Predictions of a model fitted to DFT for known or invented materials:

We ran ML-r²SCAN+rVV10 with HSE06 band edges on tetragonal Ga$_{2}$Te$_{5}$ (121) covered by β-W (110) (remark: this method failed a lab check) and found that its Schottky barrier to the valence band is 0.6 eV.

When tetragonal Ga$_{2}$Te$_{5}$ (100) covered by cubic LuPd (110) is calculated with ML-r²SCAN+rVV10 with HSE06 band edges (remark: this method failed a lab check), the Schottky barrier to the valence band is 0.9 eV.

When tetragonal InGaP$_{2}$ (100) [zincblende (110)] covered by monoclinic TaAs$_{2}$ (20-1) is calculated with ML-r²SCAN+rVV10 with HSE06 band edges (remark: this method failed a lab check), the Schottky barrier to the valence band is 1.0 eV.

We ran ML-r²SCAN+rVV10 with HSE06 band edges on tetragonal BaMoO$_{4}$ (001) covered by fcc Ag (111) (remark: this method failed a lab check) and found that its Schottky barrier to the valence band is 4.3 eV.

When tetragonal AgGaSe$_{2}$ (101) covered by fcc Al (110) is calculated with ML-r²SCAN+rVV10 with HSE06 band edges (remark: this method failed a lab check), the Schottky barrier to the valence band is 1.1 eV.

We ran ML-r²SCAN+rVV10 with HSE06 band edges on cubic SiC$_{2}$N$_{4}$ (111) covered by cubic Ca (100) (remark: this method failed a lab check) and found that its Schottky barrier to the valence band is 4.2 eV.

We ran ML-r²SCAN+rVV10 with HSE06 band edges on Pm-3m ScPt3(100) on P-4m2 AlInP2(001) [zincblende (100)] (remark: this method failed a lab check) and found that its Schottky barrier to the valence band is 1.1 eV.

When monoclinic Al$_{2}$Ge$_{2}$O$_{7}$ (110) covered by fcc Ag (100) is calculated with ML-r²SCAN+rVV10 with HSE06 band edges (remark: this method failed a lab check), the Schottky barrier to the valence band is 4.3 eV.

When Pm-3m HoTl(110) on Ia-3d Y3Al5O12(100) is calculated with ML-r²SCAN+rVV10 with HSE06 band edges (remark: this method failed a lab check; 4f levels left out), the Schottky barrier to the valence band is 5.2 eV.

We ran ML-r²SCAN+rVV10 with HSE06 band edges on rhombohedral CdCN$_{2}$ (01-12) covered by hexagonal TaSi$_{2}$ (0001) (remark: this method failed a lab check) and found that its Schottky barrier to the valence band is 1.9 eV.

We ran ML-r²SCAN+rVV10 with HSE06 band edges on tetragonal InGaSb$_{2}$ (100) [zincblende (110)] covered by monoclinic Ni$_{3}$Sn$_{4}$ (100) (remark: this method failed a lab check) and found that its Schottky barrier to the valence band is 0.0 eV.

We ran ML-r²SCAN+rVV10 with HSE06 band edges on sillenite Bi$_{12}$GeO$_{20}$ (100) covered by hexagonal C (0001) (remark: this method failed a lab check) and found that its Schottky barrier to the valence band is 1.8 eV.

When Pm-3m Ni3Ge(100) on I-42d CuGaTe2(103) is calculated with ML-r²SCAN+rVV10 with HSE06 band edges (remark: this method failed a lab check), the Schottky barrier to the valence band is 0.4 eV.

When I4/mmm TiAl3(001) on I4122 ZnP2(100) is calculated with ML-r²SCAN+rVV10 with HSE06 band edges (remark: this method failed a lab check), the Schottky barrier to the valence band is 1.0 eV.

We ran ML-r²SCAN+rVV10 with HSE06 band edges on monoclinic PbTi$_{3}$O$_{7}$ (001) covered by hexagonal Ti (0001) (remark: this method failed a lab check) and found that its Schottky barrier to the valence band is 2.8 eV.

When Cmcm BaPd(010) on P-4m2 AlInAs2(112) [zincblende (110)] is calculated with ML-r²SCAN+rVV10 with HSE06 band edges (remark: this method failed a lab check), the Schottky barrier to the valence band is 0.8 eV.